Estimated by a model fitted to DFT

With ML-HSE06, we obtain for gold replacing a carbon atom next to a C_i interstitial in 4H-SiC (remark: shallow levels aren't counted) a position of the +2/+1 level above the VBM of 0.59 eV. With estimated HSE06, we obtain for Si substituting for Ga beside a Re_Ga substitution in wurtzite GaN [P63mc] (remark: shallow levels aren't counted) a position of the +1/0 level above the VBM of 2.56 eV. Calculations on the C_P-Re_In pair in zinc-blende InP with estimated HSE06 (remark: shallow levels aren't counted) yield an energy of the +1/0 transition above the valence band top of 0.97 eV. With ML-HSE06, we obtain for a nearest-neighbor pair of interstitial Na and Mg at a Ga site in β-Ga2O3 (remark: shallow levels aren't counted) a (+1/0) level measured from the valence band maximum of 0.44 eV.